Surrogate-model predictions

When W on Hf's site next to interstitial Na in polar orthorhombic HfO2 (Pca21) is calculated with ML-estimated HSE06 (remark: shallow levels aren't counted), the thermodynamic charge transition level (-2/-3) from the valence band is 5.12 eV.